K3Ta2Sb3Te4 in Pmma by ML-optB86b-vdW → formation energy -0.52 eV per atom
Zn(0001) on GaN(10−10) (wurtzite structure) by ML-r2SCAN+rVV10 (remark: this method failed a lab check) → work of separation 1.30 J/m²
Au(001) bonded to Ca-terminated CaZrO3(010) (orthorhombic perovskite type) by ML-r2SCAN+rVV10 with HSE06 band edges → electron barrier 2.83 eV
Mg0.46Al0.34Ta0.15Si0.05O1.45 glass by ML-HSE (remark: a learned potential made the glass) → predicted gap with tail states 5.12 eV
Sr2Mg3O5 in Cmcm, at 300 K by ML-r²SCAN → isotopically pure lattice thermal conductivity 6.0 W/(m K)
Re3Ta deposited on a-HfO2 by ML-r²SCAN (remark: a learned potential made the glass; this method failed a lab check) → effective work function 3.94 eV
orthorhombic YSi(010)/rock-salt MgO(100) interface by ML-r2SCAN+rVV10 (remark: this method failed a lab check) → work of separation 0.64 J/m²
Sc2AlVO6 in I212121 by ML-r2SCAN+U (remark: without LO-TO splitting) → highest zone-center phonon 742 cm⁻¹
Y6RhAu in C2/m by ML-r2SCAN+rVV10 → predicted band gap 0.00 eV
amorphous Al0.6Pb0.4O1.24N0.31 on GaN by ML-r2SCAN with hybrid band edges (remark: a learned potential made the glass; this method failed a lab check) → electron barrier 0.86 eV
interface between YPt3 and AlGaN2(10-10) by ML-r²SCAN → interface energy 1.14 J/m²
TbGa2 in P6/mmm, migration of the Ga vacancy, path: the easiest by ML-r2SCAN on a learned potential's paths → migration barrier 0.50 eV
Ru2VB in P4/mmm by ML-r²SCAN → shear modulus 146 GPa
Sn6Sb3Se(0 0 1) surface in Pm by ML-r2SCAN+rVV10 → surface energy 0.42 J/m²
C-type Lu2O3(100)/hexagonal ZnO(0001)A interface by ML-r2SCAN+rVV10 (remark: this method failed a lab check) → work of separation 2.45 J/m²
La5PdZn4(0 0 1) surface in P4/mmm by ML-r²SCAN → surface energy 1.00 J/m²
In0.74Al0.15Ga0.11Ox glass by ML-r2SCAN+rVV10 (remark: a learned potential made the glass) → Young's modulus 112 GPa
Ca2MgMoO6 in P21/c, La on the Ca site by ML-r2SCAN with HSE06 band edges (remark: further charges may be stable) → transition level above valence band (+1/0) 3.21 eV
Sc10Co15Ge11(07-72) surface in R-3 by ML-r²SCAN → surface energy 1.82 J/m²
W5Si3 on c-BN(110) by ML-r2SCAN with HSE06 band edges (remark: this method failed a lab check) → electron barrier 3.00 eV
P4/mmm NbIr(100) on F-43m BP(110) by ML-r2SCAN+rVV10 (remark: this method failed a lab check) → work of separation 3.78 J/m²
Cr in Im-3m, dilute Co solute by ML-r²SCAN → heat of solution from its element 0.55 eV
Pu5Hf3Al2Te5 in I4/mmm by ML-r²SCAN → predicted band gap 0.00 eV
GaNbWO6(0 0 1) surface in P4/nmm by ML-r²SCAN → surface energy 0.75 J/m²